Compound & Symmetry & Theory & Room-temperature resistivity [micro-ohm cm] \\
\hline
RuMn3N & Pm-3m & ML-DFT-PBEsol & 60 \\
WTa6MgCN7 & Fm-3m & ML-DFT-PBEsol & 29.7 \\